Estimates, from a fitted model

Columns: ML-estimated Debye temperature θ_D [K]; ML-estimated thermal conductivity λ [W/(m K)]; ML-estimated formation enthalpy [eV/atom]; ML-estimated atomic volume [Å³ per atom]
BaSr2RuO5 = 360, 1.73, -2.54, 15.1
CaSiCu = 365, 28.5, -0.41, 20
ScZr2Ag = 267, 19.7, -0.15, 22
Sr5LaCoIrO10 = 364, 1.45, -2.64, 14.5
Nb2FeB2 = 647, 35.4, -0.65, 11.4
TiSbRu (space group F-43m) = 296, 13.0, -0.54, 18.9
ErOs2 = 270, 10.6, -0.31, 17.6
HfNbSn = 235, 11.6, -0.44, 21